Task: estimate the ML-r²SCAN+rVV10 result for C₁₈H₃₀Ag₆N₄O₁₈Te₂ [P1̄, #2].
Answer: me* 4.4 mₑ

Q: What does ML-r²SCAN give for Nb4Mo2Ge3C3 [C2/c]?
A: The Drude plasma frequency is 3.98 eV.